Estimates from a network trained on simulations for real and hypothetical materials (not first-principles results)

- C15H14BrO (Cc, monoclinic): ML-HSE06 estimated E_g 3.34 eV
- Ni(UO2)2(BiO4)2·12H2O (P-1, triclinic): ML-HSE06 estimated E_g 3.79 eV
- KCu2ICl2 (P21/m, monoclinic): ML-HSE06 estimated E_g 3.51 eV
- Cu4RuF6 (R-3c, rhombohedral): ML-HSE06 estimated E_g 1.84 eV
- AcHCl2 (R3m, rhombohedral): ML-HSE06 estimated E_g 5.71 eV
- CaPbZnWO6 (Pc, monoclinic): ML-HSE06 estimated E_g 3.81 eV
- Li2Pb2NpO6 (P-3, trigonal): ML-HSE06 estimated E_g 3.29 eV
- Ag2CdSiTe2Se2 (P1, triclinic): ML-HSE06 estimated E_g 1.49 eV
- Sc3Zn8Ag7Ru2O20 (P21/m): ML-HSE06 estimated E_g 1.65 eV
- In2SnBr6 (P-1, triclinic): ML-HSE06 estimated E_g 2.78 eV
- Ra3Ir2O9 (R-3c, rhombohedral): ML-HSE06 estimated E_g 2.43 eV
- Li2GeCl4 (Pbam, orthorhombic): ML-HSE06 estimated E_g 3.89 eV
- Rb3Sc2Te (Pbca, orthorhombic): ML-DD-RSH-CAM with spin-orbit coupling estimated E_g 1.18 eV
- BiVSbO6 (R3m): ML-HSE06 estimated E_g 2.49 eV
- HgMg6Ga2S9Cl2 (Imm2, orthorhombic): ML-HSE06 estimated E_g 2.90 eV
- BiPtPo (C2/m, monoclinic): ML-HSE06 estimated E_g 0.00 eV
- Ra2NF (R3m, rhombohedral): ML-HSE06 estimated E_g 1.68 eV
- Gd2Ni2Cl (P-6m2, hexagonal): ML-HSE06 estimated E_g 0.00 eV
- NaMg4AlGaAs5 (P-1, triclinic): ML-HSE06 estimated E_g 1.59 eV
- potassium tetrafluoroberyllate (Pnma, orthorhombic): ML-HSE06 estimated E_g 9.63 eV
- BaLaMgNbO6 (R3, rhombohedral): ML-HSE06 estimated E_g 5.04 eV
- C10H10F2Se2 (P-1, triclinic): ML-HSE06 estimated E_g 3.72 eV
- MnSb4Se7 (C2/m, monoclinic): ML-HSE06 estimated E_g 0.75 eV
- SrCa2P2 (Pc): ML-HSE06 estimated E_g 2.34 eV